Estimates from a network trained on simulations for materials that may not exist (not calculations):

When Co₃CrTe₈ (space group C2/m) is calculated with ML-r2SCAN+rVV10, the bulk-to-shear modulus ratio is 2.85.

We ran ML-r2SCAN+U shifted to the HSE06 gap on CaVSiO₄F (space group C2/c) and found that its predicted absorption onset relative to the band gap is 0.118 eV.

When amorphous Te₀.₈₅La₀.₀₉Al₀.₀₆O₁.₉₃ is calculated with ML-r2SCAN with HSE06's shift (remark: a learned potential made the glass; this method failed a lab check), the refractive index at a wavelength of 633 nm is 2.121.

When CaLaAl6 (space group Pmm2) is calculated with ML-r2SCAN, the product of resistivity and electron mean free path along the least favourable axis is 29.9 ×10⁻¹⁶ Ω m².

When Cs₂LiSbS₄ (space group I4̄2m) is calculated with ML-r2SCAN+rVV10 shifted to the HSE06 gap, the predicted absorption onset relative to the band gap is 0.223 eV.

We ran ML-r2SCAN+rVV10 and r2SCAN on Ba₂YAlO₅ (space group Cmc2₁) and found that its electron polaron coupling constant α is 2.65.

We ran ML-r2SCAN+U on MgMnScO₄ (space group P4₃) and found that its m*_DOS,h is 8.4 mₑ.

We ran ML-r2SCAN on TbPdH₂ (space group Pnma) and found that its reflectance at a wavelength of 633 nm is 42.1 %.